Output of a DFT surrogate for known or invented materials (not calculations)

ML-r2SCAN run on Cs2CuGe2Br7 (C2/c), (0 1 0) face finished: direction-averaged surface stress (tensile positive) = 0.0 N/m
ML-r2SCAN run on GaNbC2 (R-3m), (11-23) face finished: direction-averaged surface stress (tensile positive) = 1.0 N/m
ML-r2SCAN run on CaRu2Ge2 (I4/mmm), (1 0 3) face finished: direction-averaged surface stress (tensile positive) = 0.7 N/m
ML-r2SCAN run on Ti3Be2Ga2 (Cm), (1 1 0) face finished: direction-averaged surface stress (tensile positive) = 1.5 N/m
ML-r2SCAN run on SrTi(PO4)2 (P-1), (011) surface finished: direction-averaged surface stress (tensile positive) = 1.1 N/m
ML-r2SCAN run on Y2TiO5 (Pnma), (0 0 1) face finished: direction-averaged surface stress (tensile positive) = 2.3 N/m
ML-r2SCAN run on RbF (Fm-3m), (1 1 1) face finished: direction-averaged surface stress (tensile positive) = 0.2 N/m
ML-r2SCAN run on Ca3La8Sn6S4 (Amm2), (1 1 1) face finished: direction-averaged surface stress (tensile positive) = 0.5 N/m
ML-r2SCAN run on YbCaSi (Cmc21), (1 0 0) face finished: direction-averaged surface stress (tensile positive) = 0.9 N/m
ML-r2SCAN run on Ba2Cr3As2O2 (I4/mmm), (1 0 3) face finished: direction-averaged surface stress (tensile positive) = 0.2 N/m
ML-r2SCAN+rVV10 run on Ca2Ag2SbP (P-6m2), (11-24) surface finished: direction-averaged surface stress (tensile positive) = 0.3 N/m
ML-r2SCAN+U run on RuO(AsO4) (Cc), (0 1 0) face finished: direction-averaged surface stress (tensile positive) = -0.3 N/m
ML-r2SCAN run on CsAlO2 (R-3m), (10-11) face finished: direction-averaged surface stress (tensile positive) = 0.4 N/m
ML-r2SCAN run on CeCu2Ge2 (I4/mmm), (001) surface finished: direction-averaged surface stress (tensile positive) = 0.5 N/m
ML-r2SCAN run on MnInCrS4 (P4122), (1 0 0) face finished: direction-averaged surface stress (tensile positive) = 0.4 N/m
ML-r2SCAN run on Heusler YPd2In, (1 0 0) face finished: direction-averaged surface stress (tensile positive) = 1.0 N/m